Task: estimate the ML-r²SCAN+rVV10 with HSE06 band edges result for Mg (0001) on CaF₂ (111).
Answer: n-type barrier height 2.46 eV

Q: What does ML-r2SCAN meta-GGA give for In₆MoO₁₂ [R3̄, No. 148]?
A: The r2SCAN electronic dielectric constant is 5.24.

Task: estimate the ML-r2SCAN meta-GGA result for NaZn₂Cu₂Ge₂ [P4/mmm, No. 123].
Answer: shear modulus 28.4 GPa

Task: estimate the ML-r²SCAN with HSE06 band edges result for substitutional Mg on the La site (Mg(La)) in BaLa₂O₄ [Fd3̄m, No. 227] (in the growth that favours it most) (remark: further charges may be stable).
Answer: defect formation energy at mid-gap 1.34 eV

Q: What does ML-HSE06+SOC give for the Zn₀.₂₅Mg₀.₇₅Se/ZnSe interface (substrate: GaAs(110)) (remark: this method failed a lab check)?
A: The Ev(first layer) - Ev(second layer) is -0.51 eV.

Q: What does ML-r²SCAN on a learned potential's paths give for Wᵢ migration in WFe₂Ni₆ [C2/m, No. 12] (path: the easiest)?
A: The activation barrier for hopping is 1.03 eV.

Task: estimate the ML-r²SCAN+rVV10 result for amorphous Si95Sc5 oxide (remark: a learned potential made the glass).
Answer: elastic modulus (E) 67 GPa

Task: estimate the ML-r²SCAN and HSE06 result for Sc3FeGaS7 [P63].
Answer: static dielectric constant κ 16.9

Task: estimate the ML-r²SCAN+rVV10 with HSE06 band edges result for 1L antimonene supported on Co (101̄0) (remark: this method failed a lab check).
Answer: n-type barrier height 0.90 eV

Q: What does ML-r²SCAN on a learned potential's paths give for Ba migration by the vacancy mechanism in Ba4Zr3SnO12 [I4mm] (charge: 2, path: the easiest)?
A: The activation barrier for hopping is 3.77 eV.

Task: estimate the ML-HSE06 hybrid DFT result for a Ge monovacancy (V(Ge)) in Ge₄TeSe₃ [R3m, No. 160] (remark: further charges may be stable).
Answer: (0/-1) acceptor level above the valence band 0.00 eV

Q: What does ML-r²SCAN+rVV10 with HSE06 band edges give for Im-3m Nb(100) on I-42d CuGaSe2(110) (remark: this method failed a lab check)?
A: The n-type barrier height is 0.50 eV.